Predictions of a model fitted to DFT for known or invented materials

| formula | space group | method | predicted E_gap [eV] |
|---|---|---|---|
| SeCdMnO4 | Imma | ML-hybrid DFT (HSE06) | 2.72 |
| HgCuBaBr6 | C2 | ML-hybrid DFT (HSE06) | 2.24 |
| UK3F7 | I41/a | ML-hybrid DFT (HSE06) | 3.68 |
| CrLi6F8 | I4/mmm | ML-hybrid DFT (HSE06) | 3.84 |
| Mg16Cr9PC3N30 | P2/m | ML-hybrid DFT (HSE06) | 0.38 |
| C8H6CuN3 | P21/c | ML-hybrid DFT (HSE06) | 2.66 |
| AlBiTeBr4 | P6/mmm | ML-HSE06 with spin-orbit coupling | 1.94 |
| SrMg(CO3)2 | R-3 | ML-hybrid DFT (HSE06) | 6.99 |
| Na5F4Cl | Immm | ML-hybrid DFT (HSE06) | 7.41 |
| PdCa2Li3O6 | C2/m | ML-hybrid DFT (HSE06) | 0.00 |
| Zn3Sn2Ge2Sb6 | Pm | ML-hybrid DFT (HSE06) | 0.00 |
| TiO7I2 | Cmc21 | ML-hybrid DFT (HSE06) | 3.78 |